| compound | symmetry | case | method | remark | result |
|---|---|---|---|---|---|
| Ti3SnC | Cmcm | (001) surface | ML-r2SCAN meta-GGA | - | surface formation energy 1.96 J/m2 |
| Si0.73Te0.1Mg0.09Ge0.08O1.91 glass | - | - | ML-r2SCAN+rVV10 | a learned potential made the glass | Young's modulus E 62 GPa |
| Mn | I-43m | dilute Ge solute | ML-r2SCAN meta-GGA | - | impurity solution energy relative to its pure element -0.69 eV |
| Nd3GaSi2C4 | P2 | - | ML-r2SCAN meta-GGA | 4f levels left out | predicted band gap 0.00 eV |
| YPd3O6 | Cmmm, #65 | - | ML-r2SCAN meta-GGA | - | formation energy -1.37 eV per atom |
| CeAg3PbBr9 | C2/m, #12 | - | ML-r2SCAN+rVV10 | - | m_h* 1.64 m_e |
| (111) Fe3Rh2Pt3 surface | P4/mmm, #123 | - | ML-r2SCAN meta-GGA | - | work function Φ 4.63 eV |
| Mg2Pd2Ga | Immm, #71 | - | ML-r2SCAN meta-GGA | - | shear modulus 34.7 GPa |
| Na5YMo4O16 | I4_1/a, #88 | - | ML-r2SCAN meta-GGA | without LO-TO splitting | highest Γ-point phonon frequency 944 1/cm |
| SrIrSi2O7 | P1, #1 | - | ML-r2SCAN+rVV10 | - | shear modulus 54 GPa |
| LaPS4 | I4_1/acd, #142 | Sn_La center | ML-r2SCAN+rVV10 with HSE06 band edges | further charges may be stable | (-1/0) defect level above the top of the valence band 1.38 eV |
| K2SiN2 | I4/mmm, #139 | - | ML-r2SCAN meta-GGA | - | incompressibility 49.3 GPa |
| Zr0.52Hf0.24Si0.15Sr0.09OxNy glass (N/(N+O) = 0.32) | - | - | ML-r2SCAN+rVV10 | a learned potential made the glass | Young's modulus E 130 GPa |
| MgPd2Au5 | Pbam, #55 | - | ML-r2SCAN meta-GGA | - | shear modulus 39.9 GPa |
| BaSr8CaSi4Se8 | Pmn2_1, #31 | - | ML-HSE06 hybrid DFT | - | predicted band gap 1.65 eV |
| (110) Zr9V6In3Ga2N10 surface | P2_1/c, #14 | - | ML-r2SCAN meta-GGA | - | work function Φ 3.43 eV |
| PdCu2F8 | I4/mcm, #140 | pair of Cu_Pd and Pd_Cu antisite defects, charge: 0 | ML-r2SCAN meta-GGA | - | ΔE for site exchange of a nearby atom pair 1.29 eV |
| CaAu2Al2 | I4/mmm, #139 | - | ML-PBEsol+SOC | - | electron-phonon resistivity at 300 K 14.7 micro-ohm cm |
| Al2Cd6GaAg3S12 | Cm | - | ML-r2SCAN and r2SCAN+rVV10 | - | static relative permittivity 8.8 |
| Zr0.76Te0.19Sr0.05O1.95 glass | - | - | ML-r2SCAN+rVV10 | a learned potential made the glass | Young's modulus E 104 GPa |
| Al0.42Hf0.35Zr0.23OxNy glass (N/(N+O) = 0.25) | - | - | ML-r2SCAN+rVV10 | a learned potential made the glass | energy of formation ΔE_f -2.97 eV per atom |
| amorphous Sb26Te24Se50 | - | - | ML-r2SCAN+rVV10 | a learned potential made the glass | ρ 5.32 g/cm³ |
| junction between In0.3125Al0.625Ga0.0625As0.625P0.375 and In0.3125Al0.6875P (substrate: InP(001)) | - | - | ML-HSE06+SOC | this method failed a lab check | band offset VBM(In0.3125Al0.625Ga0.0625As0.625P0.375) − VBM(In0.3125Al0.6875P) 0.19 eV |
| (0001) CaBe4SiSb2 surface | R-3m, #166 | - | ML-r2SCAN meta-GGA | - | surface formation energy 0.54 J/m2 |
| zinc-blende PdH | - | - | ML-r2SCAN meta-GGA | without LO-TO splitting | highest Γ-point phonon frequency 956 1/cm |
| Ba4Zr2Ta2V3O19 | I4, #79 | - | ML-r2SCAN+U and HSE06 | - | static relative permittivity 52.6 |
| YMoN3 | P2_1/m, #11 | Mo_N center | ML-HSE06 hybrid DFT | further charges may be stable | (0/+1) defect level above the top of the valence band 2.05 eV |
| 1L ZrNCl/Cu (110) | - | - | ML-r2SCAN+rVV10 with HSE06 band edges | this method failed a lab check | n-type SBH 0.05 eV |
| Si0.79Al0.21OxNy glass (N/(N+O) = 0.09) | - | - | an ML model of a learned potential | - | ρ 2.38 g/cm³ |
| Ag (111) bonded to SiO2 (101) (α-cristobalite structure) | - | - | ML-r2SCAN+rVV10 with HSE06 band edges | - | n-type SBH 3.64 eV |
| a-SiO2/(In,Pm)O_x/a-HfO2 (In:Pm = 50:50 in the interlayer) | - | - | ML-r2SCAN meta-GGA | a learned potential made the glass; this method failed a lab check; the HfO2 is largely crystalline | threshold voltage shift ΔV_th -0.360 V |
| (201) BaLa2AsC2O surface | Cmcm, #63 | - | ML-r2SCAN meta-GGA | - | surface formation energy 0.61 J/m2 |